Estimates, from a fitted model

For SbHCS: ML-estimated ionization energy ≈ 5.35 electron-volts